ML estimates

At the ML-r2SCAN+rVV10 shifted to the HSE06 gap level, NiSb2Se4 [C2/m] shows a predicted absorption onset relative to the band gap of 0.23 eV. At the ML-r2SCAN+rVV10 shifted to the HSE06 gap level, Sc₃MnNa₃S₈ [R3̄m, No. 166] shows a predicted absorption onset relative to the band gap of 0.18 eV. According to ML-r2SCAN+rVV10 shifted to the HSE06 gap, B₂₄H₂₈P₄O₁₄ [P1, No. 1] has a predicted absorption onset relative to the band gap of 0.12 eV. At the ML-r2SCAN+rVV10 shifted to the HSE06 gap level, C₁₄H₁₂Cl₃N₅Os [C2/c, No. 15] shows a predicted absorption onset relative to the band gap of 0.06 eV. According to ML-r2SCAN shifted to the HSE06 gap, Cu₃Gd₂Se₃O₁₃ [Pnna, No. 52] has a predicted absorption onset relative to the band gap of 0.08 eV. At the ML-r2SCAN shifted to the HSE06 gap level, Eu₄RaF₁₀ [P6, No. 168] shows a predicted absorption onset relative to the band gap of 0.67 eV. At the ML-r2SCAN+rVV10 shifted to the HSE06 gap level, MnBa₃Te₃O [P4/ncc, No. 130] shows a predicted absorption onset relative to the band gap of 0.36 eV. At the ML-r2SCAN shifted to the HSE06 gap level, Sn₂MgBaSe₆ [P3̄1m, No. 162] shows a predicted absorption onset relative to the band gap of 0.32 eV. At the ML-r2SCAN+rVV10 shifted to the HSE06 gap level, CrGe3N3H6S6 [R-3] shows a predicted absorption onset relative to the band gap of 0.23 eV. According to ML-r2SCAN+rVV10 shifted to the HSE06 gap, C₆H₁₅ClN₃NaO₃ [P31c, No. 159] has a predicted absorption onset relative to the band gap of 0.21 eV. According to ML-r2SCAN+rVV10 shifted to the HSE06 gap, Tl2KBr3 [P-3m1] has a predicted absorption onset relative to the band gap of 0.13 eV. At the ML-r2SCAN+rVV10 shifted to the HSE06 gap level, C₆H₃O₂NCl₂ [P1̄, No. 2] shows a predicted absorption onset relative to the band gap of 0.08 eV. At the ML-r2SCAN+rVV10 shifted to the HSE06 gap level, C₁₃H₁₀AgS₂O₄ [P2₁, No. 4] shows a predicted absorption onset relative to the band gap of 0.05 eV. According to ML-r2SCAN shifted to the HSE06 gap, Cs2RbInF6 [Fm-3m] has a predicted absorption onset relative to the band gap of 0.39 eV. According to ML-r2SCAN+rVV10 shifted to the HSE06 gap, C₂H₈La₂F₆LiPO [Cmcm, No. 63] has a predicted absorption onset relative to the band gap of 0.11 eV. According to ML-r2SCAN shifted to the HSE06 gap, HfCe₃Rb₃S₈ [R3̄m, No. 166] has a predicted absorption onset relative to the band gap of 0.10 eV. At the ML-r2SCAN shifted to the HSE06 gap level, Mg₂Na₂SeO₆ [P2₁, No. 4] shows a predicted absorption onset relative to the band gap of 0.55 eV. At the ML-r2SCAN+rVV10 shifted to the HSE06 gap level, Bi₂Sn₇Be₄S₂₂ [C2/m, No. 12] shows a predicted absorption onset relative to the band gap of 0.39 eV. According to ML-r2SCAN shifted to the HSE06 gap, ScYTe₃ [Pnma, No. 62] has a predicted absorption onset relative to the band gap of 0.40 eV. According to ML-r2SCAN shifted to the HSE06 gap, LiGaCr4Se8 [F-43m] has a predicted absorption onset relative to the band gap of 0.42 eV. At the ML-r2SCAN shifted to the HSE06 gap level, AlBaRbF₆ [Imma, No. 74] shows a predicted absorption onset relative to the band gap of 0.36 eV. According to ML-r2SCAN+rVV10 shifted to the HSE06 gap, H₁₆C₉BrN₁₁O₃ [P1, No. 1] has a predicted absorption onset relative to the band gap of 0.06 eV. According to ML-r2SCAN+rVV10 shifted to the HSE06 gap, PbTl₆Br₈ [R3̄, No. 148] has a predicted absorption onset relative to the band gap of 0.10 eV. At the ML-r2SCAN+rVV10 shifted to the HSE06 gap level, K2NaInCl6 [P21/c] shows a predicted absorption onset relative to the band gap of 0.13 eV.